Task: estimate the ML-r²SCAN result for O$_{5}$Sc$_{2}$Zn$_{2}$ (P$\bar{1}$, triclinic).
Answer: valence band DOS mass 3.9 m₀

Q: What does ML-r2SCAN+rVV10 give for Cs5USe5 (C2/m)?
A: The valence band DOS mass is 8.5 m₀.